Calculated results with some random noise added

Q: What does approximate r²SCAN give for vacancy-assisted diffusion of substitutional palladium on zirconium sites in rock-salt ZrN (Fm-3m, cubic)?
A: The migration barrier for 3D percolation is 2.82 eV.